Surrogate-model predictions

crystal & theory & remark & work of separation W$_{sep}$ [J m-2] \\
\hline
tetragonal CoPt(100) deposited on mullite-type Bi$_{2}$Al$_{4}$O$_{9}$(001) & ML-estimated r2SCAN+rVV10 & this method failed a lab check: work of separation & 0.99 \\
Fm-3m HfN(100) on P41212 Ti5Si4(100) & ML-estimated r2SCAN+rVV10 & - & 2.68 \\